According to ML-r2SCAN+rVV10, a scandium trialuminide (111)/N-terminated ε-TaN-structured tantalum nitride (11$\bar{2}$1) stack (remark: this method failed a lab check) has a work of interfacial separation per unit area of 2.65 J/m^2.
According to ML-r²SCAN, amorphous NiZr (atomic ratio Ni:Zr = 82:18) (remark: a learned potential made the glass) has a formation energy E$_f$ of -0.19 eV/atom.
According to ML-r2SCAN+rVV10, amorphous Zr48B39Na13 oxynitride with 21% N (remark: a learned potential made the glass) has a Young's modulus of 96 GPa.
According to ML-r²SCAN, BaAlPO (No. 26) has a hole effective mass m$_p$* of 0.76 mₑ.
According to ML-r²SCAN, the crystalline La$_3$Nb–amorphous silica interface (remark: a learned potential made the glass; this method failed a lab check) has an effective workfunction Φ$_{eff}$ of 3.09 eV.
According to ML-r2SCAN+rVV10, amorphous SiCN:H (19 at.% Si, 62 at.% C, 4 at.% N and 15 at.% H, ρ = 2.179 g/cm³) (remark: a learned potential made the glass) has a formation energy E$_f$ of 0.30 eV/atom.
According to an ML model of a dielectric-dependent hybrid with spin–orbit coupling, the interface of β-In$_{0.5}$Y$_{1.5}$O$_3$ with β-Al$_{0.25}$In$_{0.5}$Ga$_{1.25}$O$_3$ grown on β-In$_{0.25}$Ga$_{1.75}$O$_3$(001) (remark: this method failed a lab check) has a valence band offset of the first layer with respect to the second layer of -0.17 eV.
According to ML-r2SCAN+rVV10 with HSE06 band edges, 1L hafnium disulfide on an iridium(100) electrode (remark: this method failed a lab check) has a Schottky barrier height for electrons of 0.67 eV.